Properties predicted by machine learning for known or invented materials (not simulated directly).

When Li7Fe15Si5B18 in Cm is calculated with ML-r2SCAN, the dip position in the reflection spectrum is 538 nm.

We ran ML-r2SCAN on YFe₅SbPd₁₀ in R3̄m, rhombohedral and found that its dip position in the reflection spectrum is 524 nm.